{"compound": "PtTe/single-layer BiOCl contact", "method": "ML-r2SCAN+rVV10 with HSE06 band edges", "remark": "this method failed a lab check", "Schottky barrier height for electrons [eV]": 0.15}
{"compound": "monolayer ZrNCl on As(0001)", "method": "ML-r2SCAN+rVV10 with HSE06 band edges", "remark": "this method failed a lab check", "Schottky barrier height for electrons [eV]": 0.25}
{"compound": "Pt₃Sn(111)/single-layer α-In₂Se₃ (octahedral In down) contact", "method": "ML-r2SCAN+rVV10 with HSE06 band edges", "remark": "this method failed a lab check", "Schottky barrier height for electrons [eV]": -0.31}
{"compound": "Ti(0001)/single-layer Bi₂Se₃ contact", "method": "ML-r2SCAN+rVV10 with HSE06 band edges", "remark": "this method failed a lab check", "Schottky barrier height for electrons [eV]": -0.41}
{"compound": "HfTe₂/single-layer PtSe₂ contact", "method": "ML-r2SCAN+rVV10 with HSE06 band edges", "remark": "this method failed a lab check", "Schottky barrier height for electrons [eV]": 0.80}
{"compound": "VN(100)/single-layer HfSe₂ contact", "method": "ML-r2SCAN+rVV10 with HSE06 band edges", "remark": "this method failed a lab check", "Schottky barrier height for electrons [eV]": 0.20}
{"compound": "monolayer WSSe (S side down) on Zr(0001)", "method": "ML-r2SCAN+rVV10 with HSE06 band edges", "remark": "this method failed a lab check", "Schottky barrier height for electrons [eV]": 0.70}
{"compound": "Td-MoTe₂/single-layer Bi₂Se₃ contact", "method": "ML-r2SCAN+rVV10 with HSE06 band edges", "remark": "this method failed a lab check", "Schottky barrier height for electrons [eV]": -0.47}
{"compound": "Rh(100)/single-layer TiS₃ contact", "method": "ML-r2SCAN+rVV10 with HSE06 band edges", "remark": "this method failed a lab check", "Schottky barrier height for electrons [eV]": 0.12}
{"compound": "VTe₂/single-layer arsenene contact", "method": "ML-r2SCAN+rVV10 with HSE06 band edges", "remark": "this method failed a lab check", "Schottky barrier height for electrons [eV]": 1.19}
{"compound": "monolayer h-BN on NiTe2", "method": "ML-r2SCAN+rVV10 with HSE06 band edges", "remark": "this method failed a lab check", "Schottky barrier height for electrons [eV]": 3.41}
{"compound": "monolayer GaTe on MoSi2(110)", "method": "ML-r2SCAN+rVV10 with HSE06 band edges", "remark": "this method failed a lab check", "Schottky barrier height for electrons [eV]": 0.49}
{"compound": "As(011̄2)/single-layer ZrNCl contact", "method": "ML-r2SCAN+rVV10 with HSE06 band edges", "remark": "this method failed a lab check", "Schottky barrier height for electrons [eV]": 0.22}
{"compound": "Sb(011̄2)/single-layer MoTe₂ contact", "method": "ML-r2SCAN+rVV10 with HSE06 band edges", "remark": "this method failed a lab check", "Schottky barrier height for electrons [eV]": 0.53}
{"compound": "monolayer MoS2 on ZrSiS", "method": "ML-r2SCAN+rVV10 with HSE06 band edges", "remark": "this method failed a lab check", "Schottky barrier height for electrons [eV]": 0.74}
{"compound": "monolayer ZrNCl on Sn(101)", "method": "ML-r2SCAN+rVV10 with HSE06 band edges", "remark": "this method failed a lab check", "Schottky barrier height for electrons [eV]": 0.18}
{"compound": "NiSi₂(111)/single-layer PdS₂ contact", "method": "ML-r2SCAN+rVV10 with HSE06 band edges", "remark": "this method failed a lab check", "Schottky barrier height for electrons [eV]": 0.69}
{"compound": "monolayer SnS on Mo(111)", "method": "ML-r2SCAN+rVV10 with HSE06 band edges", "remark": "this method failed a lab check", "Schottky barrier height for electrons [eV]": 0.75}
{"compound": "Y(101̄0)/single-layer HfSe₂ contact", "method": "ML-r2SCAN+rVV10 with HSE06 band edges", "remark": "this method failed a lab check", "Schottky barrier height for electrons [eV]": 0.24}
{"compound": "Al(100)/single-layer PtS₂ contact", "method": "ML-r2SCAN+rVV10 with HSE06 band edges", "remark": "this method failed a lab check", "Schottky barrier height for electrons [eV]": 1.09}
{"compound": "Au(111)/single-layer WSi₂N₄ contact", "method": "ML-r2SCAN+rVV10 with HSE06 band edges", "remark": "this method failed a lab check", "Schottky barrier height for electrons [eV]": 1.56}
{"compound": "IrO₂(110)/single-layer InSe contact", "method": "ML-r2SCAN+rVV10 with HSE06 band edges", "remark": "this method failed a lab check", "Schottky barrier height for electrons [eV]": 0.96}
{"compound": "Au(111)/single-layer antimonene contact", "method": "ML-r2SCAN+rVV10 with HSE06 band edges", "remark": "this method failed a lab check", "Schottky barrier height for electrons [eV]": 0.76}
{"compound": "Rh(111)/single-layer WSe₂ contact", "method": "ML-r2SCAN+rVV10 with HSE06 band edges", "remark": "this method failed a lab check", "Schottky barrier height for electrons [eV]": 0.98}
{"compound": "monolayer ZrSe2 on Cu(110)", "method": "ML-r2SCAN+rVV10 with HSE06 band edges", "remark": "this method failed a lab check", "Schottky barrier height for electrons [eV]": 0.24}
{"compound": "AuAl₂(111)/single-layer SnSe contact", "method": "ML-r2SCAN+rVV10 with HSE06 band edges", "remark": "this method failed a lab check", "Schottky barrier height for electrons [eV]": 0.67}
{"compound": "Mo(111)/single-layer MoSSe (Se side down) contact", "method": "ML-r2SCAN+rVV10 with HSE06 band edges", "remark": "this method failed a lab check", "Schottky barrier height for electrons [eV]": 0.78}
{"compound": "monolayer WSi2N4 on Td-MoTe2", "method": "ML-r2SCAN+rVV10 with HSE06 band edges", "remark": "this method failed a lab check", "Schottky barrier height for electrons [eV]": 1.68}
{"compound": "monolayer HfS2 on Pb(110)", "method": "ML-r2SCAN+rVV10 with HSE06 band edges", "remark": "this method failed a lab check", "Schottky barrier height for electrons [eV]": 0.24}
{"compound": "TiN(100)/single-layer α-In₂Se₃ (tetrahedral In down) contact", "method": "ML-r2SCAN+rVV10 with HSE06 band edges", "remark": "this method failed a lab check", "Schottky barrier height for electrons [eV]": -0.11}
{"compound": "Ru(101̄0)/single-layer Bi₂Te₃ contact", "method": "ML-r2SCAN+rVV10 with HSE06 band edges", "remark": "this method failed a lab check", "Schottky barrier height for electrons [eV]": -0.52}
{"compound": "monolayer SnS2 on NbC(100)", "method": "ML-r2SCAN+rVV10 with HSE06 band edges", "remark": "this method failed a lab check", "Schottky barrier height for electrons [eV]": 0.14}